Machine-learning estimates, not calculations

According to surrogate r²SCAN+rVV10, P63/m Nb3S4(11-20) on P63/mmc Zr2InN(0001) has a work of separation (WoS) of 2.82 J/m2.

At the surrogate r²SCAN+rVV10 level, rhombohedral bismuth telluride (0001) covered by tetragonal calcium molybdate (001) shows a work of separation (WoS) of 0.25 J/m2.

At the surrogate r²SCAN+rVV10 level, tetragonal zirconium monosulfide (001) covered by orthorhombic SRO(010) shows a work of separation (WoS) of 3.07 J/m2.

At the surrogate r²SCAN+rVV10 level, Cu3Au(111) on B-ended AlB2(0001) (aluminium diboride structure) (remark: this method has passed no lab check, and failed one on pairs that react) shows an interfacial cleavage energy of 2.77 J/m2.

According to surrogate r²SCAN+rVV10, orthorhombic iron diselenide (101) covered by tetragonal AlInAs2(001) [zincblende (100)] has a work of separation (WoS) of 0.86 J/m2.

According to surrogate r²SCAN+rVV10, trigonal calcium iodide (0001) covered by hexagonal SrP(10-10) has a work of separation (WoS) of 0.27 J/m2.

According to surrogate r²SCAN+rVV10, cubic lead sulfide (110) covered by orthorhombic rhodium(III) sulfide (010) has a work of separation (WoS) of 0.81 J/m2.

According to surrogate r²SCAN+rVV10, orthorhombic calcium bromide (110) covered by hcp osmium(10-11) (remark: this method failed a lab check: work of separation) has a work of separation (WoS) of 0.51 J/m2.

According to surrogate r²SCAN+rVV10, tetragonal tungsten disilicide (001) covered by monoclinic Ni3Sn4(001) has a work of separation (WoS) of 2.42 J/m2.

At the surrogate r²SCAN+rVV10 level, Pm-3m SrTl(100) on Pm-3m TmIn3(100) shows a work of separation (WoS) of 1.48 J/m2.

According to surrogate r²SCAN+rVV10, P63mc InN(11-20) on Pnnm FeSe2(101) has a work of separation (WoS) of 1.28 J/m2.

According to surrogate r²SCAN+rVV10, Cu3Au(111) on cobalt disilicide (110) (remark: this method has passed no lab check, and failed one on pairs that react) has an interfacial cleavage energy of 2.94 J/m2.

At the surrogate r²SCAN+rVV10 level, monoclinic Ir4Si5(10-1) covered by monoclinic tantalum ditelluride (20-1) shows a work of separation (WoS) of 1.16 J/m2.

According to surrogate r²SCAN+rVV10, L21 Co2MnAl(111) covered by tetragonal tin(101) has a work of separation (WoS) of 3.09 J/m2.

At the surrogate r²SCAN+rVV10 level, tetragonal CuAu(001) covered by tetragonal indium bismuthide (001) shows a work of separation (WoS) of 1.57 J/m2.

At the surrogate r²SCAN+rVV10 level, C15 LuIr2(100) covered by WC-type molybdenum phosphide (10-10) shows a work of separation (WoS) of 3.81 J/m2.

At the surrogate r²SCAN+rVV10 level, tetragonal thorium oxyselenide (001) covered by titanium disilicide (010) [Fddd] (remark: this method failed a lab check: work of separation) shows a work of separation (WoS) of 0.97 J/m2.

According to surrogate r²SCAN+rVV10, Pmn21 TaIrTe4(001) on I4/mmm Bi2O2Se(101) (remark: this method failed a lab check: work of separation) has a work of separation (WoS) of 0.38 J/m2.

At the surrogate r²SCAN+rVV10 level, rhombohedral KLaTe2(10-14) covered by hexagonal magnesium(0001) (remark: this method failed a lab check: work of separation) shows a work of separation (WoS) of 0.43 J/m2.

At the surrogate r²SCAN+rVV10 level, rhombohedral nickel bromide (0001) covered by tetragonal copper gallium sulfide (101) shows a work of separation (WoS) of 0.25 J/m2.

At the surrogate r²SCAN+rVV10 level, R-3m Sb2Te2Se(0001) on R-3m KNdS2(0001) shows a work of separation (WoS) of 0.28 J/m2.

According to surrogate r²SCAN+rVV10, rhombohedral La2GeI2(0001) covered by hexagonal boron nitride (0001) has a work of separation (WoS) of 0.23 J/m2.

At the surrogate r²SCAN+rVV10 level, orthorhombic ruthenium diantimonide (110) covered by C15 ZrW2(110) (remark: this method failed a lab check: work of separation) shows a work of separation (WoS) of 3.56 J/m2.

According to surrogate r²SCAN+rVV10, 2H-AgAlO2(10-10) covered by B20 PdGa(110) (remark: this method failed a lab check: work of separation) has a work of separation (WoS) of 1.23 J/m2.

According to surrogate r²SCAN+rVV10, sodium(110) on zirconium monosilicide (210) (remark: this method has passed no lab check, and failed one on pairs that react) has an interfacial cleavage energy of 1.06 J/m2.

According to surrogate r²SCAN+rVV10, trigonal Ti6O(0001) covered by hexagonal niobium diboride (10-11) has a work of separation (WoS) of 4.35 J/m2.

At the surrogate r²SCAN+rVV10 level, cubic yttrium dodecaboride (111) covered by L12 NbRh3(111) shows a work of separation (WoS) of 5.99 J/m2.

According to surrogate r²SCAN+rVV10, I-42d MgSiAs2(001) on I-4m2 KGa3(112) has a work of separation (WoS) of 1.39 J/m2.

At the surrogate r²SCAN+rVV10 level, cubic Cu3Au(100) covered by hexagonal NdGa2(0001) shows a work of separation (WoS) of 2.79 J/m2.

According to surrogate r²SCAN+rVV10, bcc niobium(110) covered by hexagonal Pm(0001) has a work of separation (WoS) of 2.88 J/m2.

According to surrogate r²SCAN+rVV10, cubic copper(I) chloride (110) covered by orthorhombic BaSiN2(010) has a work of separation (WoS) of 0.56 J/m2.

At the surrogate r²SCAN+rVV10 level, Fm-3m ZrO2(110) on P63mc CdSe(11-20) shows a work of separation (WoS) of 0.6 J/m2.